Learned estimates of DFT results for real and hypothetical materials (not simulated directly)

ZrW₂O₆ in P3m1, #156 | ML-r²SCAN+rVV10 | predicted energy gap: 0.39 eV
Cu₂SBr₂ in P1̄, #2 | ML-r²SCAN+rVV10 | predicted energy gap: 0.03 eV
KIn2GeSb in I212121 | ML-r²SCAN+rVV10 | predicted energy gap: 0.13 eV
Sc₃O₅ in C2/m, #12 | ML-DFT-r2SCAN | predicted energy gap: 3.66 eV
La6Co2Ag in Immm | ML-DFT (LDA) | predicted energy gap: 0.00 eV
RbYCdCl₆ in P3̄1c, #163 | ML-r²SCAN+rVV10 | predicted energy gap: 4.99 eV
VP₂Ru₆O₁₈ in P4₂/mnm, #136 | ML-DFT-r2SCAN | predicted energy gap: 0.00 eV
ZrScCuSi₂ in I4/mmm, #139 | ML-DFT-r2SCAN | predicted energy gap: 0.00 eV
CaLa2Al2 in Cmmm | ML-DFT-r2SCAN | predicted energy gap: 0.00 eV
Nb₇Zn₉AgPd₂ in Cmm2, #35 | ML-DFT-r2SCAN | predicted energy gap: 0.00 eV
La₆Mg₂₃Te in Fm3̄m, #225 | ML-DFT-r2SCAN | predicted energy gap: 0.00 eV
LaY₂Fe₃B₅Pt₄Rh₂ in P6/mmm, #191 | ML-DFT-r2SCAN | predicted energy gap: 0.00 eV
CaVO₃ in Pnma, #62 | ML-DFT-r2SCAN | predicted energy gap: 0.00 eV
CaMg₃Zn₁₁Pt in P4̄2₁m, #113 | ML-DFT-r2SCAN | predicted energy gap: 0.00 eV
Y2VN3 in I4/m | ML-DFT-r2SCAN | predicted energy gap: 0.00 eV
La₃Sb₂S in Fddd, #70 | ML-r²SCAN+rVV10 | predicted energy gap: 0.00 eV